Surrogate-model predictions

Formula & Method & Remark & Work of separation W_sep [J/m2] \\
\hline
Sn(100)/anti-CdI2-type Nb2C(01−11) stack & ML-r2SCAN+rVV10 & this method has passed no lab check, and failed one on pairs that react & 2.27 \\
film of Ru7B3(0001) on PbF2(111) & ML-r2SCAN+rVV10 & this method failed a lab check: work of separation & 1.23 \\